Machine-learning estimates, not calculations

1. wurtzite AlN, S-on-N substitution adjacent to Mn in an interstitial position: ML-predicted HSE06 binding energy (positive if they attract) (S_N(0) + Mn_i(-1) → S_N–Mn_i(-1)) 0.61 eV
2. wurtzite ZnO in P63mc, Ge on Zn's site next to Sc on Zn's site: surrogate HSE06 binding energy (positive if they attract) (Ge_Zn(+1) + Sc_Zn(+1) → Ge_Zn–Sc_Zn(+2)) -0.44 eV
3. 3C-SiC in F-43m, No. 216, F in an interstitial position adjacent to Ni in an interstitial position: surrogate HSE06 binding energy (positive if they attract) (between neutral defects) 1.93 eV
4. cubic InP in F-43m, No. 216, In vacancy defect adjacent to Cr in an interstitial position: ML-estimated HSE06 binding energy (positive if they attract) (Fermi level at mid-gap) 2.5 eV
5. wurtzite GaN in P63mc, No. 186, N vacancy defect adjacent to a Ga self-interstitial: surrogate HSE06 binding energy (positive if they attract) (between neutral defects) 3.39 eV
6. monoclinic HfO2 in P21/c, N on O's site next to P on O's site: ML-estimated HSE06 binding energy (positive if they attract) (between neutral defects) 2.38 eV
7. cubic Sc2O3, F-on-O substitution adjacent to a Sn-on-Sc substitution: surrogate HSE06 binding energy (positive if they attract) (F_O(+1) + Sn_Sc(-1) → F_O–Sn_Sc(0)) 0.75 eV
8. alpha-SnO in P4/nmm, No. 129, F-on-O substitution adjacent to a Mo-on-Sn substitution: estimated HSE06 binding energy (positive if they attract) (Fermi level at the valence band's top) -0.58 eV
9. 2H-WSe2 in P63/mmc, N on Se's site next to interstitial vanadium (V, which isn't a vacancy): ML-predicted HSE06 binding energy (positive if they attract) (N_Se(-1) + vanadium_i(+2) → N_Se–vanadium_i(+1)) 1.31 eV
10. bixbyite In2O3 in Ia-3, No. 206, Zr-on-In substitution adjacent to Cl in an interstitial position: ML-predicted HSE06 binding energy (positive if they attract) (Zr_In(+1) + Cl_i(+1) → Zr_In–Cl_i(+2)) -0.17 eV
11. rutile TiO2 in P42/mnm, Cl on O's site next to Mo on Ti's site: surrogate HSE06 binding energy (positive if they attract) (between neutral defects) -0.02 eV
12. HfSiO4 in I41/amd, Y on Hf's site next to interstitial Cl: surrogate HSE06 binding energy (positive if they attract) (Y_Hf(-1) + Cl_i(-1) → Y_Hf–Cl_i(-2)) 0.08 eV
13. sinoite (Si2N2O), Cu-on-Si substitution adjacent to a Te-on-N substitution: estimated HSE06 binding energy (positive if they attract) (Cu_Si(0) + Te_N(+2) → Cu_Si–Te_N(+2)) 3.42 eV
14. zincblende ZnSe, Sn-on-Zn substitution adjacent to a W-on-Zn substitution: ML-HSE06 binding energy (positive if they attract) (Sn_Zn(0) + W_Zn(0) → Sn_Zn–W_Zn(0)) 0.34 eV
15. β-Ga2O3, As-on-O substitution adjacent to an O self-interstitial: estimated HSE06 binding energy (positive if they attract) (As_O(+3) + O_i(+1) → As_O–O_i(+4)) 2.15 eV
16. ordered Hf0.5Zr0.5O2 in Pc, No. 7, Ca-on-Zr substitution adjacent to Be in an interstitial position, alloy in an ordered configuration: surrogate HSE06 binding energy (positive if they attract) (Ca_Zr(-2) + Be_i(+2) → Ca_Zr–Be_i(0)) 1.06 eV
17. cubic GaAs, Li in an interstitial position adjacent to Na in an interstitial position: ML-predicted HSE06 binding energy (positive if they attract) (Li_i(+1) + Na_i(+1) + 2 e⁻ → Li_i–Na_i(0)) -0.05 eV
18. zincblende GaP in F-43m, No. 216, P vacancy defect adjacent to K in an interstitial position: surrogate HSE06 binding energy (positive if they attract) (between neutral defects) 2.25 eV
19. corundum (Al2O3), Be-on-Al substitution adjacent to a La-on-Al substitution: estimated HSE06 binding energy (positive if they attract) (Be_Al(0) + La_Al(0) → Be_Al–La_Al(0)) 0.95 eV
20. diamond cubic Si in Fd-3m, Bi on Si's site next to interstitial Cr: estimated HSE06 binding energy (positive if they attract) (between neutral defects) 0.26 eV
21. C in Fd-3m, No. 227, substitutional Be adjacent to substitutional Ga: estimated HSE06 binding energy (positive if they attract) (Fermi level at the conduction band's bottom) -3.06 eV
22. 2H-MoS2, Cu-on-Mo substitution adjacent to a W-on-Mo substitution: ML-predicted HSE06 binding energy (positive if they attract) (Cu_Mo(-1) + W_Mo(0) → Cu_Mo–W_Mo(-1)) -0.05 eV
23. baddeleyite (ZrO2), S-on-O substitution adjacent to Be in an interstitial position: ML-estimated HSE06 binding energy (positive if they attract) (S_O(+4) + Be_i(+2) → S_O–Be_i(+6)) -1 eV
24. Cu2O in Pn-3m, vacancy of O next to interstitial C: ML-predicted HSE06 binding energy (positive if they attract) (v_O(0) + C_i(0) → v_O–C_i(0)) 1.07 eV
25. diamond-cubic Ge in Fd-3m, As on Ge's site next to interstitial Fe: estimated HSE06 binding energy (positive if they attract) (between neutral defects) 0.04 eV
26. alpha-quartz SiO2 in P3221, Te on O's site next to a vacancy of Si: ML-predicted HSE06 binding energy (positive if they attract) (between neutral defects) 8.18 eV
27. ZrSiO4 in I41/amd, No. 141, N-on-O substitution adjacent to a S-on-O substitution: surrogate HSE06 binding energy (positive if they attract) (between neutral defects) 0.29 eV
28. cubic Y2O3, Be-on-Y substitution adjacent to a Se-on-O substitution: surrogate HSE06 binding energy (positive if they attract) (between neutral defects) 2.07 eV
29. GaSb-I, P-on-Ga substitution adjacent to Mn in an interstitial position: ML-estimated HSE06 binding energy (positive if they attract) (P_Ga(0) + Mn_i(0) → P_Ga–Mn_i(0)) 0.67 eV
30. zinc-blende AlAs in F-43m, Li on Al's site next to Na on Al's site: ML-HSE06 binding energy (positive if they attract) (Li_Al(-1) + Na_Al(-1) → Li_Al–Na_Al(-2)) 0.23 eV
31. MgO in Fm-3m, No. 225, Mn-on-Mg substitution adjacent to a P-on-Mg substitution: ML-HSE06 binding energy (positive if they attract) (Mn_Mg(0) + P_Mg(-1) → Mn_Mg–P_Mg(-1)) 1.04 eV
32. InGaZnO4 in P2/m, Sc on In's site next to Zn on Ga's site, an ordered alloy: surrogate HSE06 binding energy (positive if they attract) (Sc_In(0) + Zn_Ga(+1) → Sc_In–Zn_Ga(+1)) 0.11 eV